Surrogate-model predictions

ML-DFT-HSE06 predicts that Br migration by the vacancy mechanism in HfO2 in Pca21 (polar orthorhombic, on O's site, paired with a vacancy of O, charge +3) has a migration barrier of 1.76 eV.